Crystal  Space group  Method  Least unscreened plasma energy over polarisations [eV]
Fe3In  Pmmn  ML-r2SCAN  4.74
tetragonal Sc2Pd7InP3  I-4m2, tetragonal  ML-r2SCAN  1.62